Approximate values: calculated results with some random noise added.

The p-type SBH for the YZn12/AlP(001) metal-semiconductor junction (remark: this method failed its lab check), according to approximate r2SCAN with HSE06 band edges, is 2.08 eV.
For the valence band lineup (InP measured from Ti0.7Hf0.3O2) of a Ti0.7Hf0.3O2 gate dielectric on InP (remark: a learned potential made the glass; this method failed its lab check), approximate r2SCAN with hybrid band edges yields about 1.43 eV.
Result for monolayer phosphorene on Cd(10-10) (remark: this method failed a lab check: a barrier's change between two contacts, against spectra), approximate r2SCAN+rVV10 with HSE06 band edges level, p-type SBH: 1.26 eV.
The table lists the approximate r2SCAN with HSE06 band edges p-type SBH for the PtSn2/SiGe(100) metal-semiconductor junction (remark: this method failed its lab check) as 0.43 eV.
